Machine-learning estimates, not calculations

compound; space group; system; theory; result
monoclinic ZrO2; P21/c; interstitial N next to interstitial Zr; ML-HSE06 hybrid DFT; binding energy ((N_i–Zr_i)^{•} formed from N_i′ + Zr_i^{••}, isolated defects minus complex) 2.19 eV
silicon; -; Ge on a lattice site paired with Ni at an interstitial site (Ge_Si–Ni_i); estimated HSE06 hybrid DFT; binding energy (neutral pair from neutral constituents, isolated defects minus complex) -0.07 eV
aluminum nitride; -; As incorporated on the N sublattice paired with Mg incorporated on the Al sublattice (As_N–Mg_Al); ML-predicted HSE06 hybrid DFT; binding energy ((As_N–Mg_Al)^{×} formed from As_N^{•} + Mg_Al′, isolated defects minus complex) 0.9 eV
monoclinic HfO2; P21/c; Na on Hf's site next to Ti on Hf's site; surrogate HSE06 hybrid DFT; binding energy ((Na_Hf–Ti_Hf)′′′′ formed from Na_Hf′′′ + Ti_Hf′, isolated defects minus complex) -0.48 eV
4H-silicon carbide; -; Be at an interstitial site paired with K at an interstitial site (Be_i–K_i); estimated HSE06 hybrid DFT; binding energy (Fermi level in the middle of the gap, isolated defects minus complex) -0.36 eV
α-quartz silica; P3221; Nb incorporated on the Si sublattice paired with vanadium at an interstitial site; ML-predicted HSE06 hybrid DFT; binding energy ((Nb_Si–vanadium_i)′′ formed from Nb_Si′ + vanadium_i′, isolated defects minus complex) 0.62 eV
cubic boron nitride; -; Si incorporated on the B sublattice paired with Y incorporated on the B sublattice (Si_B–Y_B); estimated HSE06 hybrid DFT; binding energy ((Si_B–Y_B)^{•} formed from Si_B^{•} + Y_B^{×}, isolated defects minus complex) 0.01 eV
cubic yttria; -; Hf incorporated on the Y sublattice paired with K at an interstitial site (Hf_Y–K_i); surrogate HSE06 hybrid DFT; binding energy ((Hf_Y–K_i)^{•} formed from Hf_Y^{×} + K_i^{•}, isolated defects minus complex) 0.23 eV
θ-aluminum oxide; -; Zn incorporated on the Al sublattice paired with Ni at an interstitial site (Zn_Al–Ni_i); ML-HSE06 hybrid DFT; binding energy (neutral pair from neutral constituents, isolated defects minus complex) 3.71 eV
wurtzite GaN; P63mc; Br on N's site next to C on Ga's site; estimated HSE06 hybrid DFT; binding energy ((Br_N–C_Ga)^{•} formed from Br_N^{×} + C_Ga^{•}, isolated defects minus complex) 2.04 eV
cubic diamond (carbon); -; As on a lattice site paired with Co at an interstitial site (As_C–Co_i); ML-estimated HSE06 hybrid DFT; binding energy ((As_C–Co_i)′ formed from As_C^{×} + Co_i′, isolated defects minus complex) 2.17 eV
anatase TiO2; I41/amd; K on Ti's site next to a vacancy of Ti; surrogate HSE06 hybrid DFT; binding energy (Fermi level at the host's own trapped hole's level, isolated defects minus complex) 0.45 eV
IGZO; P2/m; Nb incorporated on the Ga sublattice paired with W incorporated on the In sublattice (Nb_Ga–W_In), an ordered alloy; ML-predicted HSE06 hybrid DFT; binding energy ((Nb_Ga–W_In)^{•••} formed from Nb_Ga^{••} + W_In^{•}, isolated defects minus complex) -0.39 eV
HZO; Pc; Ta incorporated on the Hf sublattice paired with Ta incorporated on the Hf sublattice (Ta_Hf–Ta_Hf), an ordered alloy; ML-predicted HSE06 hybrid DFT; binding energy (Fermi level at the conduction band minimum, isolated defects minus complex) -0.96 eV
gallium arsenide; -; Na incorporated on the Ga sublattice paired with Zn incorporated on the Ga sublattice (Na_Ga–Zn_Ga); estimated HSE06 hybrid DFT; binding energy (neutral pair from neutral constituents, isolated defects minus complex) 0.3 eV
gallium phosphide; -; Ba incorporated on the Ga sublattice paired with Li incorporated on the Ga sublattice (Ba_Ga–Li_Ga); ML-predicted HSE06 hybrid DFT; binding energy ((Ba_Ga–Li_Ga)′′ formed from Ba_Ga′ + Li_Ga′, isolated defects minus complex) 0.49 eV
zinc oxide; -; P incorporated on the O sublattice paired with a missing Zn atom (P_O–v_Zn); estimated HSE06 hybrid DFT; binding energy ((P_O–v_Zn)^{•••} formed from P_O^{•••} + v_Zn^{×}, isolated defects minus complex) 6 eV
hafnon (hafnium silicate); -; B incorporated on the Si sublattice paired with F at an interstitial site (B_Si–F_i); ML-estimated HSE06 hybrid DFT; binding energy ((B_Si–F_i)^{•} formed from B_Si^{×} + F_i^{•}, isolated defects minus complex) 1.6 eV
zincblende zinc sulphide; -; Se incorporated on the S sublattice paired with Sr incorporated on the Zn sublattice (Se_S–Sr_Zn); ML-estimated HSE06 hybrid DFT; binding energy ((Se_S–Sr_Zn)^{•} formed from Se_S^{•} + Sr_Zn^{×}, isolated defects minus complex) 0.17 eV
hexagonal lanthana; P-3m1; Si incorporated on the O sublattice paired with Zn incorporated on the La sublattice (Si_O–Zn_La); ML-HSE06 hybrid DFT; binding energy ((Si_O–Zn_La)′ formed from Si_O^{×} + Zn_La′, isolated defects minus complex) 1.64 eV